Surrogate-model predictions for possibly hypothetical materials (not first-principles results)

[ML-r2SCAN+rVV10 with HSE06 band edges] rhombohedral RbSmSe2(10-11)/tetragonal HfO2(100) heterojunction, lattice match 2 (remark: 4f levels left out): valence offset (film less substrate) = 2.1 eV
[ML-r2SCAN+rVV10 with HSE06 band edges] cubic BaO(100)/orthorhombic SiS2(110) heterojunction, lattice match 2: valence offset (film less substrate) = 2.6 eV
[ML-r2SCAN+rVV10 with HSE06 band edges] trigonal MgI2(0001)/PbFCl-type LaSF(001) heterojunction: valence offset (film less substrate) = 0.1 eV
[ML-r2SCAN+rVV10 with HSE06 band edges] rhombohedral NaRhO2(0001)/monoclinic Sr2TiO4(010) heterojunction: valence offset (film less substrate) = 1.9 eV